A fitted model's guesses for possibly hypothetical materials

1. PbTiO₃/KNbO₃ interface, pseudomorphic on PbZrO₃(001): an ML model of a dielectric-dependent hybrid+SOC (remark: this method failed a lab check) band offset CBM(KNbO₃) − CBM(PbTiO₃) -0.35 eV
2. Ba₀.₅Sr₀.₅Sn₀.₂₅Ti₀.₇₅O₃/Ba₀.₅Pb₀.₅Zr₀.₅Ge₀.₅O₃ interface, pseudomorphic on Ba₀.₅Sr₀.₅Sn₀.₂₅Ti₀.₇₅O₃(001): an ML model of a dielectric-dependent hybrid+SOC (remark: this method failed a lab check) band offset CBM(Ba₀.₅Pb₀.₅Zr₀.₅Ge₀.₅O₃) − CBM(Ba₀.₅Sr₀.₅Sn₀.₂₅Ti₀.₇₅O₃) 1.41 eV
3. SrHfO₃/BiAlO₃ interface, pseudomorphic on LSAT(001): an ML model of a dielectric-dependent hybrid+SOC (remark: this method failed a lab check) band offset CBM(BiAlO₃) − CBM(SrHfO₃) -2.49 eV
4. PbTi0.25Ge0.75O3/BaHf0.25Ge0.75O3 on La0.5Y0.5Ga0.25Sc0.75O3(001): an ML model of a dielectric-dependent hybrid+SOC (remark: this method failed a lab check) band offset CBM(BaHf₀.₂₅Ge₀.₇₅O₃) − CBM(PbTi₀.₂₅Ge₀.₇₅O₃) 0.13 eV
5. SrSn₀.₇₅Ge₀.₂₅O₃/KTaO₃ interface, pseudomorphic on KTaO₃(001): an ML model of a dielectric-dependent hybrid+SOC (remark: this method failed a lab check) band offset CBM(KTaO₃) − CBM(SrSn₀.₇₅Ge₀.₂₅O₃) -0.04 eV
6. β-AlGaO3/β-Al0.75Ga1.25O3 on β-In0.25Ga1.75O3(−201): an ML model of a dielectric-dependent hybrid+SOC (remark: this method failed a lab check) band offset CBM(β-Al₀.₇₅Ga₁.₂₅O₃) − CBM(β-AlGaO₃) -0.24 eV
7. KTaO₃/LaScO₃ interface, pseudomorphic on SrTiO₃(001): an ML model of a dielectric-dependent hybrid+SOC (remark: this method failed a lab check) band offset CBM(LaScO₃) − CBM(KTaO₃) 2.69 eV
8. SrHfO₃/La₀.₅Bi₀.₅In₀.₅Y₀.₅O₃ interface, pseudomorphic on Ba₀.₅Ca₀.₅ZrO₃(001): an ML model of a dielectric-dependent hybrid+SOC (remark: this method failed a lab check) band offset CBM(La₀.₅Bi₀.₅In₀.₅Y₀.₅O₃) − CBM(SrHfO₃) -1.04 eV